These calculated values have been blurred a little, so none is exact

{"formula": "zincblende ZnTe", "sg": "F-43m, No. 216", "case": "Ge hopping between interstitial positions, +2 charge state", "xc": "approximate r2SCAN", "barrier to long-range migration in three dimensions [eV]": 1.21}
{"formula": "corundum Al2O3", "sg": "R-3c, No. 167", "case": "As hopping between interstitial positions, -1 charge state", "xc": "approximate HSE06", "barrier to long-range migration in three dimensions [eV]": 1.69}
{"formula": "zincblende CdTe", "sg": "F-43m, No. 216", "case": "Ag hopping between interstitial positions, +1 charge state", "xc": "approximate r2SCAN", "barrier to long-range migration in three dimensions [eV]": 0.46}
{"formula": "zincblende ZnSe", "sg": "F-43m, No. 216", "case": "Ta hopping between interstitial positions, +2 charge state, unpaired electrons: 3", "xc": "approximate r2SCAN", "remark": "If the spin changes on the way, to 1 unpaired electrons, the barrier in r2SCAN could be as low as 1.30 eV", "barrier to long-range migration in three dimensions [eV]": 1.17}
{"formula": "SiC", "sg": "P63mc", "case": "Sn migration by the vacancy mechanism, 4H, on Si's site, paired with a vacancy of Si, charge -2, unpaired electrons: 2", "xc": "approximate r2SCAN", "migration barrier in the (0 0 1) plane [eV]": 2.53}
{"formula": "WC-type TaN", "sg": "P-6m2, No. 187", "case": "V_Ta-mediated Cr_Ta diffusion", "xc": "approximate r2SCAN", "migration barrier in the (0 0 1) plane [eV]": 3.06}
{"formula": "BeO", "sg": "P63mc", "case": "Ti migration by the interstitial mechanism, wurtzite, charge +2, unpaired electrons: 2", "xc": "approximate r2SCAN", "migration barrier in the (0 0 1) plane [eV]": 1.4}
{"formula": "rhombohedral LiTaO3", "sg": "R3c, No. 161", "case": "S hopping between interstitial positions, -2 charge state", "xc": "approximate HSE06", "remark": "In r2SCAN a form with the displaced host atom further from the guest, or the host further rearranged, lies up to 0.3 eV below the lowest compact form; The lowest form's or the saddle's largest moves, in the smaller cell and then in HSE06, add up to over 0.8 Å, so HSE06's value is less sure", "migration barrier height along [1 -1 -1] [eV]": 0.68}
{"formula": "zincblende GaSb", "sg": "F-43m, No. 216", "case": "V_Ga-mediated Ge_Ga diffusion, -2 charge state", "xc": "approximate r2SCAN", "barrier to long-range migration in three dimensions [eV]": 1.53}
{"formula": "polar orthorhombic HfO2", "sg": "Pca21, No. 29", "case": "V_Hf-mediated Mg_Hf diffusion, -6 charge state", "xc": "approximate r2SCAN", "remark": "The guest and the vacancy have formal charges of one sign, so they may repel, and be kept together only by the definition", "migration barrier height along [0 0 1] [eV]": 2.36}
{"formula": "tetragonal SnO", "sg": "P4/nmm, No. 129", "case": "B hopping between interstitial positions, +1 charge state", "xc": "approximate r2SCAN", "remark": "r2SCAN's barrier changed by +0.57 eV from the smaller supercell to the larger, so it may not be converged in the cell's size", "migration barrier in the (0 0 1) plane [eV]": 1.1}
{"formula": "ZrSiO4", "sg": "I41/amd", "case": "Ag migration by the interstitial mechanism, zircon-type, charge +1", "xc": "approximate r2SCAN", "migration barrier height along [0 0 1] [eV]": 0.45}
{"formula": "rutile GeO2", "sg": "P42/mnm, No. 136", "case": "C hopping between interstitial positions, +2 charge state", "xc": "approximate HSE06", "barrier to long-range migration in three dimensions [eV]": 2.97}
{"formula": "hexagonal BN", "sg": "P63/mmc, No. 194", "case": "H hopping between interstitial positions, -1 charge state", "xc": "approximate r2SCAN", "migration barrier in the (0 0 1) plane [eV]": 0.51}
{"formula": "rocksalt TaC", "sg": "Fm-3m, No. 225", "case": "B hopping between interstitial positions", "xc": "approximate r2SCAN", "barrier to long-range migration in three dimensions [eV]": 1.6}